Estimates for ideal, clean interfaces

compound, method, W_sep [J/m2]
P4/nmm LaSF(001) with a R3̄m KHoS₂(0001) overlayer, ML-r2SCAN+rVV10, 0.22